Properties predicted by machine learning for possibly hypothetical materials (not calculations):

Calculations on NiFeRu4Co2 (space group P4/mmm) with ML-DFT (r2SCAN) yield a bulk modulus B of 247 GPa.